La3Si2 has an ML-estimated electrical resistivity of approximately 280 μΩ-cm.